Machine-learning estimates, not calculations

formula  theory  remark  work of separation [J/m²]
CoF2(100) [P4_2/mnm] grown on AlInP2(100) [P-4m2] [zincblende (110)]  ML-estimated r²SCAN+rVV10  -  1.51
Pm-3m NbIr3(110) on P-3m1 CaCd2As2(0001)  ML-estimated r²SCAN+rVV10  this method failed a lab check: work of separation  2.87
P42/n Zr3Ge(100) on P63/mmc Er(10-10)  ML-estimated r²SCAN+rVV10  -  2.85
Fe2B(001) [I4/mcm] grown on TmIn3(100) [Pm-3m]  ML-estimated r²SCAN+rVV10  -  3.05
MgAg(110) [Pm-3m] grown on HfO2(001) [P4_2/nmc]  ML-estimated r²SCAN+rVV10  this method failed a lab check: work of separation  1.08
LaZn(110) [Pm-3m] grown on Fe2O3(01-12) [R-3c]  ML-estimated r²SCAN+rVV10  this method failed a lab check: work of separation  2.4
Pd(100) [Fm-3m] grown on Ba2NF(10-14) [R-3m]  ML-estimated r²SCAN+rVV10  this method failed a lab check: work of separation  1.73
Fm-3m NaCl(110) on I-42d ZnGeAs2(110)  ML-estimated r²SCAN+rVV10  -  0.55
R-3m RbLaO2(10-14) on Cmcm SnSe(010)  ML-estimated r²SCAN+rVV10  -  0.52
I4/mcm Ta2Si(211) on Fm-3m NdTe(100)  ML-estimated r²SCAN+rVV10  -  1.85
YB2(10-11) [P6/mmm] grown on Ho(0001) [P6_3/mmc]  ML-estimated r²SCAN+rVV10  -  2.67
NdGa2(10-12) [P6/mmm] grown on Zr2Si(211) [I4/mcm]  ML-estimated r²SCAN+rVV10  -  2.69